Calculated results with some random noise added

formula & space group & case & method & remark & migration barrier (in all three dimensions) [eV] \\
\hline
In2O3 & Ia-3 & Zr migration by the vacancy mechanism, bixbyite, on In's site, paired with a vacancy of In, charge -2 & approximate HSE & - & 3.71 \\
BN & F-43m & As migration by the interstitial mechanism, zinc-blende, charge +5 & approximate HSE & In r2SCAN a form with the displaced host atom further from the guest, or the host further rearranged, lies up to 1.0 eV below the lowest compact form & 7.42 \\
magnesium oxide & - & Hf_i diffusion, charge state +2, unpaired electrons: 2 & approximate r²SCAN & If the spin changes on the way, to 0 unpaired electrons, the barrier in r2SCAN could be as low as 0.82 eV; If the spin changes on the way, to 0 unpaired electrons, the barrier in HSE06 could be as low as 0.78 eV & 1.82 \\
scandium oxide & Ia-3, no. 206 & Al_i diffusion, bixbyite, charge state +3 & approximate r²SCAN & - & 1.26 \\
strontium titanate & I4/mcm, no. 140 & Br_i diffusion, tetragonal, charge state +1 & approximate r²SCAN & The lowest form's or the saddle's largest moves, in the smaller cell and then in HSE06, add up to over 0.8 Å, so HSE06's value is less sure & 1.41 \\